Sr2Y2Cu12PtAu (P-1) / ML-r2SCAN / interband ε2 (2 eV): 13.1
YNb2Zn14SnPd (P63mc) / ML-r2SCAN / interband ε2 (2 eV): 23.8
HfTiGe (P4/mmm) / ML-r2SCAN / interband ε2 (2 eV): 20.7
NbPd6Ni5 (Cmmm) / ML-r2SCAN / interband ε2 (2 eV): 28.6
Ga4ZrAg (P4/mmm) / ML-r2SCAN / interband ε2 (2 eV): 33.0
CaLa3Mg2 (P4/mmm) / ML-r2SCAN / interband ε2 (2 eV): 15.6
SrGaIrZn2 (Imm2) / ML-r2SCAN / interband ε2 (2 eV): 14.8
Pd2CoRu (Fm-3m) / ML-r2SCAN / interband ε2 (2 eV): 27.2
Mg3Ti2InPt (Cmmm) / ML-r2SCAN / interband ε2 (2 eV): 22.0
Sr2RhPd3Bi4 (P-4m2) / ML-r²SCAN+rVV10 / interband ε2 (2 eV): 8.3
PtVNi2 (P4/mmm) / ML-r2SCAN / interband ε2 (2 eV): 40.8
Sc2RhIrAl4 (Amm2) / ML-r2SCAN / interband ε2 (2 eV): 15.7
Sn6Ni (C2/m) / ML-r2SCAN / interband ε2 (2 eV): 25.2
CaGeAgGa2 (I-4m2) / ML-r2SCAN / interband ε2 (2 eV): 21.2
Ca2AgCr (P2_1/m) / ML-r2SCAN / interband ε2 (2 eV): 11.2
Fe2PtSn (P4/mmm) / ML-r2SCAN / interband ε2 (2 eV): 16.2